Machine-learning estimates, not calculations

At the surrogate r2SCAN+rVV10 level, I4/mmm WSi2(110) on P4/mmm K2PtCl4(100) (remark: this method failed a lab check: work of separation) shows a W$_{sep}$ of 0.45 J/m².
At the surrogate r2SCAN+rVV10 level, PdSi(111) deposited on FePd(001) shows a W$_{sep}$ of 4.2 J/m².
At the surrogate r2SCAN+rVV10 level, trigonal SiO$_{2}$(10$\bar{1}$0) deposited on CaSc$_{2}$O$_{4}$(001) shows a W$_{sep}$ of 2.44 J/m².
At the surrogate r2SCAN+rVV10 level, Fm-3m Au(111) on I4/mcm SrS2(100) (remark: this method failed a lab check: work of separation) shows a W$_{sep}$ of 1.09 J/m².
According to surrogate r2SCAN+rVV10, Ti$_{2}$N(111) deposited on Mg$_{2}$NF(101) (remark: this method failed a lab check: work of separation) has a W$_{sep}$ of 1.4 J/m².
At the surrogate r2SCAN+rVV10 level, TeO$_{2}$(100) deposited on BeSiN$_{2}$(010) shows a W$_{sep}$ of 1.38 J/m².
According to surrogate r2SCAN+rVV10, FePt(001) deposited on Pd$_{4}$Se(100) has a W$_{sep}$ of 4.17 J/m².
At the surrogate r2SCAN+rVV10 level, Co$_{2}$MnSn(111) deposited on SrGa$_{4}$O$_{7}$(110) (remark: this method failed a lab check: work of separation) shows a W$_{sep}$ of 2.08 J/m².
According to surrogate r2SCAN+rVV10, YbIn(100) deposited on Be(10$\bar{1}$0) has a W$_{sep}$ of 2.67 J/m².
According to surrogate r2SCAN+rVV10, TaNi$_{3}$(001) deposited on Hf$_{2}$S(0001) has a W$_{sep}$ of 4.69 J/m².
According to surrogate r2SCAN+rVV10, the CuZn(110)/Sr-terminated SrHfO$_{3}$(101) interface (remark: this method failed a lab check: a work of adhesion's change between two substrates) has a W$_{sep}$ of 1.05 J/m².
According to surrogate r2SCAN+rVV10, MnIr(110) deposited on Zr$_{5}$Si$_{3}$(10$\bar{1}$0) has a W$_{sep}$ of 4.2 J/m².